Machine-learning estimates, not calculations

* NaInSe2(10-14) [R-3m] deposited on P2O5(100) [Pnma]: ML-estimated r2SCAN+rVV10 work of separation 0.25 J/m²
* TiTc(111) [Pm-3m] deposited on Ti6O(0001) [P-31c]: ML-estimated r2SCAN+rVV10 work of separation 5.12 J/m²
* LaZn(100) [Pm-3m] deposited on TiAlN2(001) [P4/mmm] [rock salt (100)]: ML-estimated r2SCAN+rVV10 work of separation 2.13 J/m²
* P6/mmm NdGa2(10-12) on P4/nmm ThOS(001): ML-estimated r2SCAN+rVV10 (remark: this method failed a lab check: work of separation) work of separation 1.17 J/m²